Q: What does ML-r2SCAN give for Co2MnSi2 [#12]?
A: The estimated VBM–CBM gap is 0.0 eV.

Task: estimate the ML-r2SCAN+rVV10 result for K2HgTe2 [P-4m2].
Answer: B0 22 GPa

Task: estimate the ML-r2SCAN with HSE06's shift result for amorphous Si66B17Zr17 oxynitride with 45% N (remark: a learned potential made the glass; this method failed a lab check).
Answer: estimated band gap energy by the Tauc method 3.9 eV

Task: estimate the ML-r2SCAN+rVV10 result for the Li2SiO3(100)/Al(001) interface (remark: this method failed a lab check).
Answer: work of interfacial separation per unit area 0.4 J/m²

Task: estimate the ML-r2SCAN+rVV10 with HSE06 band edges result for the trigonal TiS2(0001)/tetragonal CdZnTe2(100) [zincblende (110)] heterointerface.
Answer: ΔEv (TiS2 relative to CdZnTe2) -0.3 eV

Q: What does ML-r2SCAN with HSE06 band edges give for La vacancy in La2Se2(USe4) [C2/c] (remark: further charges may be stable)?
A: The (+/0) CTL above the VBM is 0.3 eV.

Q: What does ML-HSE06 give for N2Se3 [#44]?
A: The estimated VBM–CBM gap is 1.8 eV.

Task: estimate the ML-r2SCAN result for gold containing dissolved chromium at 900 kelvin.
Answer: free energy change per solute atom on segregation from the bulk to grain boundaries -0.1 eV

Q: What does ML-r2SCAN+rVV10 give for amorphous Si73Mg27 oxynitride with 35% N (remark: a learned potential made the glass)?
A: The modulus of elasticity is 133 GPa.

Task: estimate the ML-r2SCAN result for the (001) face of NiRh6Pt [#123].
Answer: specific surface energy 2.4 J/m²

Task: estimate the ML-HSE06 + SOC result for a GaN/AlGaAs (43.75% Al) heterostructure on GaN(0001) (remark: this method failed a lab check).
Answer: ΔEv (GaN relative to Al0.4375Ga0.5625As) -0.7 eV

Q: What does ML-r2SCAN+rVV10 give for AcCdSbSe [Pmmn]?
A: The plasma energy is 1.1 eV.

Q: What does ML-HSE06 give for the (0001) face of Zn2Si2PAs3 [#149] (from the bulk band edges)?
A: The ionisation energy is 4.9 eV.

Q: What does ML-r2SCAN give for SiO2/HfO2 (amorphous, oxide dipole layer with Lu/Ce = 75/25) (remark: a learned potential made the glass; this method failed a lab check; the HfO2 is largely crystalline)?
A: The threshold voltage shift is -0.32 V.

Task: estimate the ML-r2SCAN+rVV10 with HSE06 band edges result for a F monovacancy in CuSiF6·4H2O [#14] (remark: further charges may be stable).
Answer: (+/0) CTL above the VBM 3.3 eV

Q: What does ML-r2SCAN+rVV10 with HSE06 band edges give for the cubic SrO(100)/tetragonal AlInP2(100) [zincblende (110)] heterointerface?
A: The ΔEv (SrO relative to AlInP2) is -1.7 eV.

Q: What does ML-RPBE give for the (102) face of SnSe2 [#140]?
A: The RPBE-calculated hydrogen adsorption energy ΔE_H* is 0.3 eV.

Q: What does ML-r2SCAN+rVV10 give for bilayer Pb2Bi2S5 (remark: this method failed a lab check)?
A: The separation work is 0.29 J/m².

Q: What does ML-r2SCAN+rVV10 give for Mg4MnSe5 [Cm]?
A: The modulus of elasticity in shear is 16 GPa.

Q: What does ML-r2SCAN+rVV10 give for the Ir(111)/ZrSe2 monolayer contact?
A: The unrelaxed work of separation W_sep is 1.4 J/m².

Task: estimate the ML-r2SCAN+rVV10 with HSE06 band edges result for monoclinic Bi2In4S9(001) covered by tetragonal ZrAl3(101) (remark: this method failed a lab check).
Answer: ΦBn 0.4 eV

Q: What does ML-r2SCAN+rVV10 with HSE06 band edges give for the Au(110)/GaSe monolayer contact (remark: this method failed a lab check)?
A: The ΦBn is 0.8 eV.

Q: What does ML-r2SCAN+rVV10 with HSE06 band edges give for the cubic SnF3(100)/cubic CdSe(110) heterointerface, coincidence cell 2?
A: The ΔEv (SnF3 relative to CdSe) is -1.8 eV.

Q: What does ML-r2SCAN give for the (001) face of TiRh2 [#65]?
A: The work function is 4.5 eV.

Q: What does ML-r2SCAN give for Cu3W on an a-Al2O3 substrate (remark: a learned potential made the glass; this method failed a lab check)?
A: The effective work function of the metal on the dielectric is 4.0 eV.

Q: What does ML-r2SCAN give for Na2O2 [#71]?
A: The static εr is 5.0.

Task: estimate the ML-r2SCAN result for Fe2Pd3Al6 [#164].
Answer: plasma energy 3.6 eV

Q: What does ML-r2SCAN+U give for Ba2CdPuO6 [#14] (remark: without LO-TO splitting)?
A: The ω_max(Γ) is 693 cm⁻¹.

Task: estimate the ML-r2SCAN+rVV10 result for a film of tetragonal SnO2(101) on tetragonal SnF4(001) (remark: this method failed a lab check).
Answer: interface separation energy 0.8 J/m²

Task: estimate the ML-r2SCAN+rVV10 with HSE06 band edges result for the VS2/GeS monolayer contact (remark: this method failed a lab check).
Answer: ΦBn 2.1 eV

Q: What does ML-r2SCAN give for the ErSb/3C-SiC(100) interface?
A: The interfacial energy is 2.2 J/m².

Q: What does ML-r2SCAN give for Hf4SbC2P [#187]?
A: The estimated VBM–CBM gap is 0.0 eV.